| Crystal | Theory | Remark | Estimated Tauc gap [eV] |
|---|---|---|---|
| a-Ti-Ga-Pb-O (cation ratio Ti:Ga:Pb = 84:9:7) | ML-r2SCAN with HSE06's shift | a learned potential made the glass; this method failed a lab check | 3.90 |
| a-Te-Sb-As (36 at.% Sb and 16 at.% As, balance Te) | ML-r2SCAN with HSE06's shift | a learned potential made the glass; this method failed a lab check | 0.58 |
| a-As-Se-Te-Sb (28 at.% Se, 23 at.% Te and 9 at.% Sb, balance As) | ML-r2SCAN with HSE06's shift | a learned potential made the glass; this method failed a lab check | 0.98 |
| a-Sb-Te-Se (45 at.% Te and 6 at.% Se, balance Sb) | ML-r2SCAN with HSE06's shift | a learned potential made the glass; this method failed a lab check | 0.55 |
| a-Si-Y-O (cation ratio Si:Y = 79:21) | ML-r2SCAN with HSE06's shift | a learned potential made the glass; this method failed a lab check | 6.65 |
| a-Se-Sn-Sb (22 at.% Sn and 11 at.% Sb, balance Se) | ML-r2SCAN with HSE06's shift | a learned potential made the glass; this method failed a lab check | 1.11 |
| amorphous Lu-Zr-Sn alloy (12 at.% Zr and 6 at.% Sn, balance Lu) | ML-r2SCAN with HSE06's shift | a learned potential made the glass; this method failed a lab check | 2.36 |
| amorphous In-Si alloy (39 at.% Si, balance In) | ML-r2SCAN with HSE06's shift | a learned potential made the glass; this method failed a lab check | 0.67 |
| amorphous S41Se32Ta27 | ML-r2SCAN with HSE06's shift | a learned potential made the glass; this method failed a lab check | 1.88 |
| amorphous Pb92Hf8 oxide | ML-r2SCAN with HSE06's shift | a learned potential made the glass; this method failed a lab check | 2.66 |
| amorphous Si58Ni16Ti14Hf12 oxide | ML-r2SCAN with HSE06's shift | a learned potential made the glass; this method failed a lab check | 4.59 |
| a-HfSrON (25.1 at.% Hf, 18.2 at.% Sr, 33.5 at.% O and 23.3 at.% N) | ML-r2SCAN with HSE06's shift | a learned potential made the glass; this method failed a lab check | 3.34 |
| amorphous zirconium tungsten oxide (Zr0.68W0.32O2.32) | ML-r2SCAN with HSE06's shift | a learned potential made the glass; this method failed a lab check | 4.19 |
| a-Ge-Te-Sb (37 at.% Te and 26 at.% Sb, balance Ge) | ML-r2SCAN with HSE06's shift | a learned potential made the glass; this method failed a lab check | 0.31 |
| amorphous As22Se55Te13S10 | ML-r2SCAN with HSE06's shift | a learned potential made the glass; this method failed a lab check | 1.27 |
| amorphous S71B26Mg3 oxide | ML-r2SCAN with HSE06's shift | a learned potential made the glass; this method failed a lab check | 6.83 |